Estimates, from a fitted model

Table. ML-estimated band gap [eV].
Ti₀.₂₃₁Te₀.₃₁₉Se₀.₃₅PbS₀.₁, 0.41
Cs₂Hg₃Cl₈, 3.77
In₆TlF₁₀, 2.91
Ag₂BaNb₂Se₁₁, 1.29
CaLa2S3.2O0.8, 3.07
orthorhombic Sr(Si₃O₄)₂ (No. 44), 3.71
KFe₂O₂, 1.56
Ga₀.₅₇As₁.₄₃Se₀.₃, 1.25
In12Ge3Te6As8, 0.73
monoclinic Sr₂Sb₂ZnO₈ (No. 14), 3.85
Ru₀.₉₄Y₀.₀₆O₁.₉₂₅, 0.45
Al2GaP3, 2.43
C₅.₄Si₀.₆H₆, 4.06
H₂Cu(SeO₃)₂, 3.09
Gd₂CoCrO₆, 1.38
cubic Ba₁.₄₁Ru₀.₅₉CoWO₆ (No. 225), 1.69
Nd₂EuGa₂Se₇, 1.76
Mg₂AgBO₃F₂, 4.22
Li₀.₈Ag₀.₂GaSe₂, 2.54
Pb3MgTa2O9, 3.68
Sr(BrO)₂, 3.28
Y₀.₁₅Gd₁.₈₅HgSe₄, 1.48
Rb₂HgC₄Sb₄, 2.33
Li₂SrGeSe₄, 2.54
Hg₃SOI₂, 2.11
Pr₀.₀₈Ce₁.₉₂SO₂, 2.31
CsC8I3N6, 4.27
SnI, 1.23
NaEr₁.₄Ho₀.₆SbS₇, 1.93
Gd₂TiZn₀.₃Mg₀.₇O₆, 3.91
Eu2.4Ca0.6As2O8, 2.53
Cs₀.₇₅Rb₀.₂₅ErHgSe₃, 2.40